Approximate values: calculated results with some random noise added.

In this work, the charge-state transition level (+4/+2) referenced to the VBM for N on O's site next to a vacancy of Sc in cubic Sc2O3 (Ia-3) at the approximate r²SCAN level is about 0.31 eV.
Property: E_form(vacancy); system: Ag migration by the vacancy mechanism in Ta (Im-3m, bcc, on Ta's site, paired with a vacancy of Ta); approximate r²SCAN value: 3.15 eV.
In the approximate HSE06 description of Zn on Ga's site next to a vacancy of Sb in zinc-blende GaSb (F-43m), the metastable charge-state transition level (+2/+1) referenced to the VBM is 0.7 eV.
According to approximate r²SCAN, the unrelaxed work of adhesion for an Al3Ir gate on amorphous HfSiO4 (remark: a learned potential made the glass) equals 1.1 J m-2.
For N migration by the interstitial mechanism in SiGe (F-43m, ordered zinc-blende, charge -1), the Em (3D) at the approximate r²SCAN level of theory is 1.19 eV.
Approximate r²SCAN binding energy of the solute-vacancy pair (positive when bound) for vacancy-assisted diffusion of substitutional Ga on W sites in W: about 0.46 eV.
Result for N_{i} migration in 3C-SiC (neutral, unpaired electrons: 1), approximate HSE06 level, Em (3D): 1.86 eV.
The ΔEv (InSe relative to Mg(OH)2) that approximate r²SCAN+rVV10 with HSE06 band edges assigns to Mg(OH)2 on InSe (remark: this method failed a lab check: barrier for holes) is -0.79 eV.
Evaluating the ΔEc (Si3Ge relative to FeSe2) for the tetragonal Si3Ge(210) [diamond structure (310)]/orthorhombic FeSe2(101) heterointerface with approximate r²SCAN+rVV10 with HSE06 band edges gives about -0.50 eV.
Here the segregation energy E_seg from the Si0.5Ge0.5 interior for the Cl interstitial at the interface between Si0.5Ge0.5 and the Si(001) substrate (0.84×10¹⁴ per cm²) (remark: the alloy is an ordered stand-in) is given by approximate r²SCAN as about -0.08 eV.
For monolayer HfSe2 on TiS2, the approximate r²SCAN+rVV10 rigid work of separation is 0.20 J m-2.
The approximate r²SCAN (VASP, relaxed) change in electron barrier height (ΔΦB,n) for Ga for Si in plane 1 (site 2, with 3 Co and 4 Si as neighbours) at a contact of amorphous Co0.50Si0.50 on Si, sample 1 is about 0.05 eV.
In the case of Mo on W's site next to a vacancy of Se in 2H-WSe2 (P63/mmc), the acceptor ionization energy (0/−1) from approximate HSE06 is about 0.81 eV.
Based on approximate r²SCAN+rVV10 with HSE06 band edges, the n-type barrier height for tetragonal AgGaS2(101) with a cubic Cr(100) overlayer (remark: this method failed a lab check: a barrier's change between two metals on one substrate) is estimated at about 0.9 eV.
